# Learned estimates of DFT results for materials that may not exist (not simulated directly)

intermetallic Mg6NiPt5 (Cmmm, No. 65)
functional: ML-r2SCAN meta-GGA
predicted energy gap: 0.0 eV